Output of a DFT surrogate for possibly hypothetical materials:

With ML-r2SCAN+rVV10, we obtain for a neutral Ge vacancy in Y6Ge3S14 (P3) a M_tot(with vacancy) − M_tot(pristine) of 0.004 μ_B.
Calculations on a neutral vacant magnesium site (Va_{Mg}) in orthorhombic Mg3AsN (Pnma, orthorhombic) with ML-DFT-r2SCAN yield a M_tot(with vacancy) − M_tot(pristine) of 0.007 μ_B.
Calculations on a neutral vacant zinc site (Va_{Zn}) in monoclinic Mg3PdZn (C2/m, monoclinic) with ML-DFT-r2SCAN yield a M_tot(with vacancy) − M_tot(pristine) of 0.001 μ_B.
With ML-DFT-r2SCAN, we obtain for a neutral vacant carbon site (Va_{C}) in rhombohedral Sc2MgC (R-3m, rhombohedral) a M_tot(with vacancy) − M_tot(pristine) of 0.002 μ_B.
With ML-DFT-r2SCAN, we obtain for a neutral vacant gallium site (Va_{Ga}) in orthorhombic Sr3Ir2Ga3 (Cmcm, orthorhombic) a M_tot(with vacancy) − M_tot(pristine) of 0.007 μ_B.
With ML-DFT-HSE06, we obtain for a neutral vacant selenium site (Va_{Se}) in orthorhombic LiSr4AgP2Se2 (Pmmn, orthorhombic) a M_tot(with vacancy) − M_tot(pristine) of 0.005 μ_B.
Calculations on a neutral vacant oxygen site (Va_{O}) in orthorhombic ZnVO3 (Pnma, orthorhombic) with ML-DFT-r2SCAN yield a M_tot(with vacancy) − M_tot(pristine) of 1.944 μ_B.
Calculations on a neutral O vacancy in SrNa2O2 (I41/amd) with ML-r2SCAN+rVV10 yield a M_tot(with vacancy) − M_tot(pristine) of 0.002 μ_B.